Approximate values from a learned model for real and hypothetical materials.

Au4Zn2Ga (Cmcm), Ga diffusion via vacancies, path: the easiest by ML-r2SCAN on a learned potential's paths => diffusion energy barrier 0.85 eV
Ca2ZnN2 (Ibam), diffusion of interstitial N, path: the easiest by ML-HSE06 on a learned potential's paths => diffusion energy barrier 1.22 eV
NiPdF6 (R-3), F migration by the vacancy mechanism, charge: -1, path: the easiest by ML-HSE06 on a learned potential's paths => diffusion energy barrier 1.04 eV
In2S3 (R-3m), S diffusion via vacancies, ion charge: -2, path: the easiest by ML-HSE06 on a learned potential's paths => diffusion energy barrier 1.10 eV